Surrogate-model predictions

baddeleyite-type HfO2, Be on Hf's site next to Nb on Hf's site by ML-HSE06 (remark: shallow levels aren't counted) => location of ε(-2/-3) above the valence band edge 4.96 eV
wurtzite AlN, 1NN complex of one Li atom in place of a host Al atom with an interstitial Cr atom by ML-predicted HSE06 => binding energy at E_F = the conduction band's bottom 0.58 eV
CdTe (F-43m), substitutional Sc on the Cd sublattice diffusing with a Cd vacancy, q = -1, zinc-blende by ML-estimated r2SCAN => kinetic barrier to long-range diffusion 1.21 eV
SiC (F-43m), hydrogen hopping via vacancies, 3C, on C's site, paired with a vacancy of C, charge +1 by surrogate r2SCAN => migration enthalpy 3.08 eV
corundum (Al2O3), nearest-neighbor pair of a Si_Al substitution and substitutional I on the O sublattice by ML-HSE06 (remark: shallow levels aren't counted) => location of ε(+3/+2) above the valence band edge 0.24 eV
SnO2, Sc_i in charge state +3, rutile by surrogate r2SCAN => energy barrier for diffusion (excluding formation) 0.55 eV
hexagonal La2O3 (P-3m1), one Be atom in place of a host La atom immediately neighbouring F occupying one O site by ML-estimated HSE06 (remark: shallow levels aren't counted) => distance of the -2/-3 level below the conduction band 0.1 eV
HfSiO4 (I41/amd), single Si vacancy immediately neighbouring Ni at an interstitial site by ML-predicted HSE06 => complex binding energy with E_F at the conduction band's bottom 0.28 eV
MgO (Fm-3m), Te migration by the interstitial mechanism, rock-salt, charge -2 by estimated r2SCAN => energy barrier for diffusion (excluding formation) 1.61 eV
zinc-blende InP, extra F atom between lattice sites paired with Y on the In sublattice at nearest-neighbour distance by surrogate HSE06 => Fermi-level-dependent binding energy at mid-gap 0.41 eV
wurtzite GaN (P63mc), vacancy left by a missing Ga atom and Cl occupying one N site side by side by ML-predicted HSE06 => fixed-charge binding energy (q = +1) 3.22 eV
zinc-blende GaAs (F-43m), complex of an extra Li atom between lattice sites and substitutional Te on the As site at nearest-neighbour separation by estimated HSE06 => binding energy (positive if they attract) (Fermi level at the conduction band's bottom) -0.34 eV
cubic BN, Mn occupying one B site paired with a single Ti atom replacing B at nearest-neighbour distance by surrogate HSE06 => fixed-charge binding energy (q = +1) 0.68 eV
rhombohedral LaAlO3 (R-3c), N on O's site next to interstitial C by ML-estimated HSE06 (remark: shallow levels aren't counted) => +7/+3 ionization level above the VBM 0.48 eV
c-BAs, extra Cu atom between lattice sites with one Sc atom in place of a host B atom as its nearest neighbour by surrogate HSE06 => binding energy (positive if they attract) (between neutral defects) 0.39 eV
HfZrO4 (Pc), nearest-neighbor pair of boron substituting for hafnium and substitutional arsenic on the oxygen sublattice, an ordered alloy by estimated HSE06 (remark: shallow levels aren't counted) => location of ε(+4/+2) above the valence band edge 2.2 eV